Estimates for ideal, clean interfaces

| Formula | Theory | Remark | Result |
|---|---|---|---|
| Cu(001) in contact with Sr-ended orthorhombic perovskite-structured SrSnO$_3$(010) | ML-r²SCAN+rVV10 | this method failed a lab check: a work of adhesion's change between two substrates | reversible work per unit area to separate the interface into two free surfaces 1.08 J/m2 |
| P4/nmm TaMoN(001)/F$\bar{4}$3m InSb(100) | ML-r²SCAN+rVV10 | this method failed a lab check: work of separation | work per unit area to separate the interface into two free surfaces 0.94 J/m2 |
| I4/mmm TiH2(112) on Im-3m Li(100) | ML-r²SCAN+rVV10 | - | work per unit area to separate the interface into two free surfaces 1.31 J/m2 |
| Tl(0001) on Ca-ended CaSnO3(010) (orthorhombic perovskite structure) | ML-r²SCAN+rVV10 | this method failed a lab check: a work of adhesion's change between two substrates | reversible work per unit area to separate the interface into two free surfaces 0.57 J/m2 |
| P6/mmm AlB$_2$(10$\bar{1}$1)/Im$\bar{3}$m Na(111) | ML-r²SCAN+rVV10 | - | work per unit area to separate the interface into two free surfaces 1.21 J/m2 |
| Rh(001) in contact with Mo-ended A15-structured Mo$_3$Si(001) | ML-r²SCAN+rVV10 | this method has passed no lab check, and failed one on pairs that react | reversible work per unit area to separate the interface into two free surfaces 5.42 J/m2 |
| P42/mnm IrO2(100) on I-42m Zr3GeO8(101) | ML-r²SCAN+rVV10 | this method failed a lab check: work of separation | work per unit area to separate the interface into two free surfaces 2.66 J/m2 |
| Pm$\bar{3}$m NdCd(100)/P2$_1$/m ZrTe$_3$(10$\bar{1}$) | ML-r²SCAN+rVV10 | - | work per unit area to separate the interface into two free surfaces 2.48 J/m2 |
| Fm-3m Co(110) on Cmm2 V2MoO8(010) | ML-r²SCAN+rVV10 | this method failed a lab check: work of separation | work per unit area to separate the interface into two free surfaces 2.36 J/m2 |
| Pmmn TaNi$_3$(010)/P6/mmm TaB$_2$(10$\bar{1}$2) | ML-r²SCAN+rVV10 | - | work per unit area to separate the interface into two free surfaces 5.19 J/m2 |
| R-3m MgB9N(10-11) on P63mc ZnO(10-10) | ML-r²SCAN+rVV10 | - | work per unit area to separate the interface into two free surfaces 2.46 J/m2 |
| I-42d CuAlS2(110) on C2/c BiO2(100) | ML-r²SCAN+rVV10 | - | work per unit area to separate the interface into two free surfaces 0.91 J/m2 |
| P4$_1$2$_1$2 SiO$_2$(001)/P4$_2$/mnm MnF$_2$(100) | ML-r²SCAN+rVV10 | - | work per unit area to separate the interface into two free surfaces 1.61 J/m2 |
| Pnma Ru$_2$Si(100)/P2$_1$/m Ir$_4$Si$_5$(001) | ML-r²SCAN+rVV10 | - | work per unit area to separate the interface into two free surfaces 4.92 J/m2 |
| P6/mmm YSi$_2$(10$\bar{1}$1)/P6/mmm YB$_2$(10$\bar{1}$0) | ML-r²SCAN+rVV10 | - | work per unit area to separate the interface into two free surfaces 3.45 J/m2 |
| I-4 Ni3P(110) on I-42m Cu2HgSiTe4(001) | ML-r²SCAN+rVV10 | this method failed a lab check: work of separation | work per unit area to separate the interface into two free surfaces 1.12 J/m2 |
| Cmcm ZrSi$_2$(001)/Fd$\bar{3}$m Ge(100) | ML-r²SCAN+rVV10 | this method failed a lab check: work of separation | work per unit area to separate the interface into two free surfaces 1.61 J/m2 |
| Pm$\bar{3}$m TaIr$_3$(110)/P4/nmm CuMnAs(001) | ML-r²SCAN+rVV10 | - | work per unit area to separate the interface into two free surfaces 4.36 J/m2 |
| Pm$\bar{3}$m Ni$_3$Si(100)/I4/m Zr$_5$Te$_4$(110) | ML-r²SCAN+rVV10 | - | work per unit area to separate the interface into two free surfaces 2.54 J/m2 |
| C2/m TiO(20$\bar{1}$)/6H SiC(10$\bar{1}$0) | ML-r²SCAN+rVV10 | this method failed a lab check: work of separation | work per unit area to separate the interface into two free surfaces 3.15 J/m2 |
| I4/mmm SrGa$_4$(103)/P6/mmm BaAg$_5$(10$\bar{1}$0) | ML-r²SCAN+rVV10 | - | work per unit area to separate the interface into two free surfaces 1.46 J/m2 |
| I4/mcm Ta$_2$B(101)/Fm$\bar{3}$m Co$_2$MnSi(110) | ML-r²SCAN+rVV10 | - | work per unit area to separate the interface into two free surfaces 4.41 J/m2 |
| Fddd TiSi2(010) on R-3m Bi2Te2Se(0001) | ML-r²SCAN+rVV10 | this method failed a lab check: work of separation | work per unit area to separate the interface into two free surfaces 0.69 J/m2 |
| Pm-3m SmRh(111) on Pm-3m TaIr3(111) | ML-r²SCAN+rVV10 | - | work per unit area to separate the interface into two free surfaces 4.01 J/m2 |